Approximate values: calculated results with some random noise added.

Approximate r2SCAN+rVV10 work of separation for the TaN-terminated ε-Fe2N-type Ta₂N(−12−11)–Au(001) interface: 3.5 J/m².
Approximate r2SCAN+rVV10 predicts the work of separation for BaNb₄O₆(001) with a Li(110) overlayer to be about 2.1 J/m².
For KZnF₃(100) with a tetragonal BaTiO₃(100) overlayer, the work of separation expected from approximate r2SCAN+rVV10 is 2.1 J/m².
Turning to SrWO₄(101) with a Zr(0001) overlayer (remark: this method failed a lab check: work of separation), the approximate r2SCAN+rVV10 work of separation amounts to about 1.3 J/m².
The approximate r2SCAN+rVV10 data give the work of separation for cubic GeTe(100) with a hexagonal BN(0001) overlayer as about 0.0 J/m².
With approximate r2SCAN+rVV10, the work of separation for tetragonal BaTiO₃(100) with an AuZn(100) overlayer (remark: this method failed a lab check: work of separation) is about 1.3 J/m².
Checked the approximate r2SCAN+rVV10 work of separation for PtP₂(100) with a NaHoS₂(10-14) overlayer and got about 1.34 J/m².
Approximate r2SCAN+rVV10 puts the work of separation for MgTa₂O₆(101) with a Ti₅Se₄(100) overlayer (remark: this method failed a lab check: work of separation) at about 0.37 J/m².
With the approximate r2SCAN+rVV10 functional, the work of separation for MgO(100) with a Sr₄P₂O(001) overlayer works out to 0.79 J/m².
The approximate r2SCAN+rVV10 value of the work of separation for F-43m AlSb(110) on Cmce LaOS(201) is about 0.55 J/m².
Property: work of separation; system: Na₂Se(111) with a Zn₂V₂O₇(110) overlayer; approximate r2SCAN+rVV10 value: about 0.66 J/m².
With approximate r2SCAN+rVV10, the work of separation for AlGaAs₂(001) [zincblende (100)] with a Ni₃Sn₄(001) overlayer (remark: this method failed a lab check: work of separation) is 1.1 J/m².
As for MgO(100) with a cubic CdSe(110) overlayer, the work of separation with approximate r2SCAN+rVV10 comes out at about 0.25 J/m².
Modelling NaH(100) with a GeAsSe(001) overlayer with approximate r2SCAN+rVV10, one finds that the work of separation is 0.69 J/m².
The approximate r2SCAN+rVV10 work of separation for hexagonal ZnS(0001)A [4H polytype] with a Bi₂Te₃(0001) overlayer is 0.60 J/m².
The approximate r2SCAN+rVV10 value of the work of separation for Fm-3m HgF2(100) on R-3m CaCN2(01-12) is about 0.97 J/m².
